# Properties predicted by machine learning (not calculations)

Calculations on the Cu(Re) alloy at 850 K with ML-r²SCAN yield a free energy of segregation to grain boundaries of -0.3 eV.